# Learned estimates of DFT results for materials that may not exist (not calculations)

bismuth aluminum oxide BiAlO3 in #167, O vacancy (V(O)) diffusion, ion charge: -2, path: the easiest by ML-r2SCAN on a learned potential's paths -> E_m 0.73 eV
PbInO(AsO4) in #15, Pb vacancy (V(Pb)) diffusion, ion charge: 3, path: the easiest by ML-r2SCAN+U on a learned potential's paths -> E_m 1.96 eV
BaWO4 in P2/c, Ba migration by the vacancy mechanism, charge: 2, path: the easiest by ML-HSE06 on a learned potential's paths -> E_m 1.25 eV
CsRb2TlAt4 in #123, Tl interstitial migration, path: the easiest by ML-r2SCAN+rVV10 on a learned potential's paths -> E_m 0.26 eV
erbium copper oxide ErCuO2 in #13, Er vacancy (V(Er)) diffusion, ion charge: 3, path: the easiest by ML-HSE06 on a learned potential's paths -> E_m 2.06 eV
palladium tin selenide PdSn4Se5 in #71, Pd vacancy (V(Pd)) diffusion, ion charge: 2, path: the easiest by ML-r2SCAN+rVV10 on a learned potential's paths -> E_m 1.10 eV
magnesium molybdenum oxide Mg3Mo7O24 in #4, O interstitial migration, path: the easiest by ML-r2SCAN+U on a learned potential's paths -> E_m 1.13 eV
calcium titanium oxide CaTi2O5 in #63, Ca interstitial migration, ion charge: 2, path: the easiest by ML-HSE06 on a learned potential's paths -> E_m 0.81 eV
strontium molybdenum oxide SrMoO4 in #88, Sr interstitial migration, ion charge: 2, path: the easiest by ML-HSE06 on a learned potential's paths -> E_m 0.37 eV
MnGeO3 in R-3, O migration by the vacancy mechanism, charge: -2, path: the easiest by ML-HSE06 on a learned potential's paths -> E_m 0.75 eV
NaFe3Al6Si6O21(BO3)3Cl in R3m, Cl migration by the interstitial mechanism, charge: -1, path: the easiest by ML-r2SCAN+U on a learned potential's paths -> E_m 1.26 eV
tantalum titanium platinum oxide Ta2TiPt2O9 in #166, O interstitial migration, path: the easiest by ML-r2SCAN+rVV10 on a learned potential's paths -> E_m 1.48 eV
MgZn2Cu2SiS6 in #12, Cu interstitial migration, ion charge: 1, path: the easiest by ML-r2SCAN on a learned potential's paths -> E_m 0.18 eV
calcium tantalum selenide Ca4Ta2Se9 in #165, Ca vacancy (V(Ca)) diffusion, ion charge: 2, path: the easiest by ML-r2SCAN on a learned potential's paths -> E_m 0.75 eV
Gd3Ga5O12 in Ia-3d, O migration by the vacancy mechanism, charge: -2, path: the easiest by ML-r2SCAN on a learned potential's paths -> E_m 0.76 eV
Li2S5O16 in #15, O vacancy (V(O)) diffusion, ion charge: 2, path: the easiest by ML-HSE06 on a learned potential's paths -> E_m 0.73 eV